{"compound": "TiPt₃Al(110) slab", "space_group": "#15", "method": "ML-r2SCAN+rVV10", "surface energy [J/m²]": 2.24}
{"compound": "Ca₃Ga₂N₄", "space_group": "#142", "system": "neutral N vacancy, at the N-rich extreme", "method": "ML-r2SCAN meta-GGA", "formation energy [eV]": 2.60}
{"compound": "hexagonal MoS₂ (0001) deposited on SrMg₂Sb₂ (0001)", "method": "ML-r2SCAN+rVV10", "remark": "this method failed a lab check", "work of separation [J/m²]": 0.42}
{"compound": "LiO (112̄0)/Ge₂As₂Te₅ (0001) junction", "method": "ML-r2SCAN+rVV10 with HSE06 band edges", "valence offset (film less substrate) [eV]": -1.55}
{"compound": "Zn2Au5F21", "space_group": "P-1", "method": "ML-HSE06 hybrid DFT", "estimated band gap [eV]": 3.02}
{"compound": "Ti in Rh at 600 K", "method": "ML-r2SCAN meta-GGA", "free energy of segregation to grain boundaries [eV]": -0.16}
{"compound": "SrCa₂GeS₄(010) slab", "space_group": "#6", "method": "ML-r2SCAN meta-GGA", "surface energy [J/m²]": 0.57}
{"compound": "P21/m PbTi3O7(101) on Pmc21 ScAlN2(110) [wurtzite (10-10)]", "method": "ML-r2SCAN+rVV10 with HSE06 band edges", "valence offset (film less substrate) [eV]": -0.89}
{"compound": "Y₂Ir₅B₄(0001) slab", "space_group": "#147", "method": "ML-r2SCAN meta-GGA", "work function [eV]": 3.59}
{"compound": "Th3PN3", "space_group": "R-3", "method": "ML-r2SCAN meta-GGA", "electronic permittivity": 8.8}
{"compound": "TiS₂–single-layer BiOBr interface", "method": "ML-r2SCAN+rVV10", "unrelaxed work of separation [J/m²]": 0.23}
{"compound": "Ba₄In₆Sn₅Au₂", "space_group": "#187", "method": "ML-r2SCAN, quasi-harmonic to first order", "mean linear thermal expansion at 300 K by r2SCAN [10⁻⁶/K]": 18.5}
{"compound": "monoclinic HfO₂ (111̄) deposited on Ti₆O (0001)", "method": "ML-r2SCAN+rVV10", "remark": "this method failed a lab check", "work of separation [J/m²]": 3.01}
{"compound": "CaTiSn₇GeO₁₉", "space_group": "#156", "method": "ML-HSE06+D3", "estimated band gap [eV]": 3.60}
{"compound": "trisodium phosphate (Na₃PO₄)", "space_group": "#121", "method": "ML-r2SCAN meta-GGA", "hole mass [m_e]": 8.6}
{"compound": "SrNiF5", "space_group": "C2/c", "method": "ML-r2SCAN, quasi-harmonic to first order", "mean linear thermal expansion at 300 K by r2SCAN [10⁻⁶/K]": 13.2}
{"compound": "K₃Sr₂PaO₆(201) slab", "space_group": "#12", "method": "ML-r2SCAN meta-GGA", "surface energy [J/m²]": 0.64}
{"compound": "junction between ZnS₁₋ₓSeₓ (x = 0.8125) and Al₀.₂₅Ga₀.₇₅As₀.₃₇₅P₀.₆₂₅ (substrate: InAs(001))", "method": "ML-HSE06 with spin–orbit coupling", "remark": "this method failed a lab check", "hole barrier from the first layer into the second [eV]": -0.63}
{"compound": "In₄CoPt₇Pb₄", "space_group": "#65", "method": "ML-r2SCAN meta-GGA", "estimated band gap [eV]": 0.00}
{"compound": "BaO (100)/CuInO₂ (011̄2) junction", "method": "ML-r2SCAN+rVV10 with HSE06 band edges", "valence offset (film less substrate) [eV]": -0.59}
{"compound": "HfZr₂N", "space_group": "#166", "method": "ML-r2SCAN meta-GGA", "estimated band gap [eV]": 0.00}
{"compound": "pyrochlore-type lanthanum zirconate", "method": "ML-HSE06 hybrid DFT", "remark": "without LO-TO splitting", "highest zone-center phonon frequency [cm⁻¹]": 746}
{"compound": "Rh₄W₉F₃", "space_group": "#223", "method": "ML-r2SCAN, quasi-harmonic to first order", "mean linear thermal expansion at 300 K by r2SCAN [10⁻⁶/K]": 6.3}
{"compound": "NiWSiO₆", "space_group": "#33", "method": "ML-r2SCAN+U", "shear modulus [GPa]": 106}
{"compound": "amorphous In67Nb19Si14 oxide", "method": "ML-r2SCAN meta-GGA", "remark": "a learned potential made the glass", "static dielectric constant": 15.9}
{"compound": "Be4Zn3CdO8", "space_group": "P-31m", "method": "ML-r2SCAN meta-GGA", "static dielectric constant": 11.2}
{"compound": "Ca₅Ge₂N₆", "space_group": "#15", "system": "N vacancy", "method": "ML-DD-RSH-CAM", "remark": "further charges may be stable", "transition level above valence band (+1/0) [eV]": 2.93}
{"compound": "Mg₂CrSe₄", "space_group": "#121", "system": "calculated at 300 K", "method": "ML-r2SCAN+rVV10", "isotopically pure lattice thermal conductivity [W/(m K)]": 3.08}
{"compound": "Al₂Bi₁₂HfRuO₂₄", "space_group": "#148", "method": "ML-r2SCAN meta-GGA", "shear modulus [GPa]": 34.1}
{"compound": "junction between GaAs₁₋ₓSbₓ (x = 0.3125) and AlAs (substrate: GaAs₀.₆₂₅P₀.₃₇₅(001))", "method": "ML-HSE06 with spin–orbit coupling", "remark": "this method failed a lab check", "hole barrier from the first layer into the second [eV]": 1.11}
{"compound": "Cu₂Au₆Sn(001) slab", "space_group": "#12", "method": "ML-r2SCAN meta-GGA", "work function [eV]": 4.75}
{"compound": "Cu₂FeSiS₄", "space_group": "#121", "system": "H interstitial", "method": "an ML model of the study of a defect (r2SCAN, against HSE06's band edges)", "remark": "further charges may be stable", "defect's formation energy in mid-gap, under the growth that favours it [eV]": 1.86}